Surrogate-model predictions

Interstitial Ag diffusion in C [Fd-3m] (diamond-cubic, charge 0) was studied in estimated r2SCAN, where its kinetic barrier to long-range diffusion equals 1.86 eV.
Mobile interstitial Ru, q = +1 in 4H-SiC was studied in ML-HSE06, where its kinetic barrier to long-range diffusion equals 2.4 eV.
Within ML-predicted HSE06, the Mo interstitial in charge state +2 in bixbyite In2O3 is found to have a kinetic barrier to long-range diffusion of 1.88 eV.
Mn atom at an interstitial site, q = +2 in HfO2 (polar orthorhombic) was studied in surrogate r2SCAN, where its activation energy for migration equals 2.71 eV.
Within ML-r2SCAN, Ca_W with a neighbouring V_W in W [Im-3m] (bcc) is found to have a migration barrier of 2.05 eV.
Interstitial Pd atoms in charge state 0 in AlAs (zinc-blende) was studied in ML-estimated r2SCAN, where its kinetic barrier to long-range diffusion equals 0.44 eV.
Within ML-estimated HSE06, Co_int(+2) in SiGe (ordered zinc-blende) is found to have a hopping barrier for long-range diffusion of 0.66 eV.
Si in interstitial configuration carrying total charge 0 in bulk 2H-WSe2 was studied in surrogate HSE06, where its hopping barrier for long-range diffusion equals 0.99 eV.
S hopping via vacancies in YF3 [Pnma] (orthorhombic, on F's site, paired with a vacancy of F, charge 0) was studied in ML-estimated r2SCAN, where its energy barrier for diffusion (excluding formation) equals 1.2 eV.
Hf(Ca) diffusing via V(Ca) in the 0 charge state in CaF2 (fluorite-type) was studied in ML-r2SCAN, where its long-range migration barrier equals 2.86 eV.
Within ML-r2SCAN, As substituting O and migrating via a O vacancy [-1] in SiO2 [P3221] (α-quartz) is found to have a migration energy of 4.6 eV.
Within ML-estimated r2SCAN, yttrium migration by the interstitial mechanism in Si [Fd-3m] (diamond-cubic, charge +3) is found to have a migration energy of 1.51 eV.
Within ML-predicted HSE06, iron migration by the interstitial mechanism in Ge [Fd-3m] (diamond-cubic, charge +3) is found to have a hopping barrier for long-range diffusion of 0.65 eV.
Within ML-predicted r2SCAN, vacancy-mediated Hf diffusion in GaSb [F-43m] (zinc-blende, on Ga's site, paired with a vacancy of Ga, charge -2) is found to have a diffusion barrier of 1.91 eV.
Y_C–V_C pair in TiC (rock-salt) was studied in estimated r2SCAN, where its rate-limiting migration barrier equals 4.75 eV.
Ni-site Be with an adjacent Ni vacancy in Ni (fcc) was studied in ML-r2SCAN, where its hopping barrier for long-range diffusion equals 1.09 eV.
Within ML-HSE06, Ar_int [0] in ZnO (wurtzite) is found to have a migration barrier of 0.85 eV.
Within ML-r2SCAN, Pd atom at an interstitial site in charge state +2 in CdTe (zinc-blende) is found to have a migration barrier of 0.67 eV.
Within surrogate r2SCAN, C interstitial in charge state -2 in Si3N4 (β-phase) is found to have a rate-limiting migration barrier of 1.17 eV.
Sb in interstitial configuration in charge state +1 in anatase TiO2 was studied in ML-r2SCAN, where its migration enthalpy equals 1 eV.
The Br_N-V_N pair in rock-salt ZrN was studied in estimated r2SCAN, where its energy barrier for diffusion (excluding formation) equals 3.47 eV.
Within ML-predicted r2SCAN, diffusing Sb interstitials in the +1 charge state in β-Ga2O3 is found to have a migration energy of 0.56 eV.
Re_i carrying total charge +2 in Al2O3 [C2/m] (θ-phase) was studied in ML-predicted r2SCAN, where its long-range migration barrier equals 1.12 eV.
The -1 state of interstitial B atoms in GaN (wurtzite) was studied in surrogate r2SCAN, where its migration barrier equals 1.88 eV.
Migration of interstitial Ga in ZnTe [F-43m] (zinc-blende, charge +1) was studied in ML-predicted r2SCAN, where its activation energy for migration equals 0.99 eV.
Within estimated r2SCAN, Sr_Si–V_Si pair in fluorite-type NiSi2 is found to have a rate-limiting migration barrier of 2.17 eV.
Within estimated r2SCAN, migration of interstitial P in Y2O3 [Ia-3] (bixbyite, charge +5) is found to have a migration enthalpy of 2.65 eV.
Within ML-predicted r2SCAN, interstitial fluorine diffusion in InGaAs2 [P-4m2] (ordered zinc-blende, charge +1) is found to have a migration barrier of 1.05 eV.
Within ML-r2SCAN, the interstitial Ge atom with charge +2 in LaAlO3 (rhombohedral) is found to have an activation energy for migration of 1.52 eV.
Within ML-predicted r2SCAN, Hf(Ti) diffusing via V(Ti) in TiN (rock-salt) is found to have a long-range migration barrier of 4.51 eV.
Interstitial vanadium diffusion in InP (q=+3) was studied in surrogate r²SCAN, where its migration barrier equals 1.43 eV.
Within estimated r2SCAN, Re_Y bound to a nearest-neighbour Y vacancy with charge +1 in rhombohedral YOF is found to have a migration barrier of 3.65 eV.